material=Ge4In2Na4O15Ru, property=ML-estimated refractive index, value=1.8